Surrogate-model predictions for real and hypothetical materials (not simulated directly)

1. tetragonal Ti₂Cu₉Zn [P4/mmm, #123]: ML-r2SCAN elastic constant (C12) 133 GPa